Estimates for ideal, clean interfaces

| formula | functional | remark | result |
|---|---|---|---|
| bcc Li(100)/cubic TmAu(111) junction | ML-estimated r²SCAN+rVV10 | - | work of interfacial separation 1.72 J/m2 |
| cubic Fe(100)/CsCl-type LiTl(110) junction | ML-estimated r²SCAN+rVV10 | - | work of interfacial separation 2.47 J/m2 |
| R-3 Pd20Te7(11-20) on P63/mmc Pm(0001) | ML-estimated r²SCAN+rVV10 | - | work of interfacial separation 3.18 J/m2 |
| hexagonal PtSb(101̄0)/L12 NbRh₃(100) junction | ML-estimated r²SCAN+rVV10 | - | work of interfacial separation 2.84 J/m2 |
| tetragonal Zr₅Te₄(100)/monoclinic GdNbO₄(010) junction | ML-estimated r²SCAN+rVV10 | this method failed a lab check: work of separation | work of interfacial separation 0.67 J/m2 |
| P4/mmm CuAu(110) on Cmcm TiSi2(001) | ML-estimated r²SCAN+rVV10 | - | work of interfacial separation 2.63 J/m2 |
| tetragonal GeO₂(110)/tetragonal BaTiO₃(110) junction | ML-estimated r²SCAN+rVV10 | - | work of interfacial separation 0.99 J/m2 |
| Co(0001) on Ti-ended CaTiO3(010) (orthorhombic perovskite structure) | ML-estimated r²SCAN+rVV10 | this method failed a lab check: a work of adhesion's change between two substrates | work of separation (WoS) 1.63 J/m2 |
| cubic NbC(100)/cubic MgAu(111) junction | ML-estimated r²SCAN+rVV10 | - | work of interfacial separation 1.54 J/m2 |
| bcc K(111)/cubic SrCl₂(111) junction | ML-estimated r²SCAN+rVV10 | this method failed a lab check: work of separation | work of interfacial separation 0.21 J/m2 |
| cubic Na₂Se(111)/trigonal SiO₂(101̄0) junction | ML-estimated r²SCAN+rVV10 | - | work of interfacial separation 1.23 J/m2 |
| Fm-3m ThGe(100) on P42/mnm Ti2N(210) | ML-estimated r²SCAN+rVV10 | - | work of interfacial separation 2.45 J/m2 |
| Td-WTe₂(001)/trigonal SrZn₂P₂(0001) junction | ML-estimated r²SCAN+rVV10 | this method failed a lab check: work of separation | work of interfacial separation 0.39 J/m2 |
| Sb(0001) on top of baddeleyite-type ZrO₂(001) | ML-estimated r²SCAN+rVV10 | this method failed a lab check: a work of adhesion's change between two substrates | work of separation (WoS) 0.44 J/m2 |
| trigonal Ta₂C(101̄0)/CsCl-type NdCd(110) junction | ML-estimated r²SCAN+rVV10 | - | work of interfacial separation 3.16 J/m2 |
| P4/mbm Nb3Si2(100) on Ccce AuSn4(110) | ML-estimated r²SCAN+rVV10 | - | work of interfacial separation 2.82 J/m2 |
| monoclinic Ni₃Sn₄(001)/cubic Pd₃Sn(100) junction | ML-estimated r²SCAN+rVV10 | - | work of interfacial separation 3.6 J/m2 |
| orthorhombic GeSe(100)/tetragonal BaO₂(001) junction | ML-estimated r²SCAN+rVV10 | - | work of interfacial separation 0.43 J/m2 |
| Pm-3m KMnF3(100) on F-43m LiAlSi(100) | ML-estimated r²SCAN+rVV10 | - | work of interfacial separation 2.09 J/m2 |
| Ag(111) on top of Li₃PO₄(010) | ML-estimated r²SCAN+rVV10 | this method failed a lab check: a work of adhesion's change between two substrates | work of separation (WoS) 0.53 J/m2 |
| fcc Au(111)/hexagonal FeSn(202̄1) junction | ML-estimated r²SCAN+rVV10 | - | work of interfacial separation 2.24 J/m2 |
| β-SiB₃(010)/hexagonal SrAs(101̄0) junction | ML-estimated r²SCAN+rVV10 | - | work of interfacial separation 2.13 J/m2 |
| monoclinic Pd₇Se₂(001)/tetragonal ZnGa₂Se₄(100) junction | ML-estimated r²SCAN+rVV10 | this method failed a lab check: work of separation | work of interfacial separation 1.18 J/m2 |
| orthorhombic NiGe(101)/monoclinic Y₂Si₂O₇(110) junction | ML-estimated r²SCAN+rVV10 | this method failed a lab check: work of separation | work of interfacial separation 1.11 J/m2 |